These calculated values have been blurred a little, so none is exact

h-BN (space group P63/mmc), Si_B substitutional defect next to an interstitial H atom by approximate HSE06 => pair binding energy (Si_B(+1) + H_i(-1) → Si_B–H_i(0)) 2.54 eV
polar orthorhombic HfO2, Mg on the Hf site next to Sc on the Hf site by approximate HSE06 (remark: the host may rearrange around Mg_Hf(+1)) => pair binding energy (Mg_Hf(+1) + Sc_Hf(-1) → Mg_Hf–Sc_Hf(0)) 1.18 eV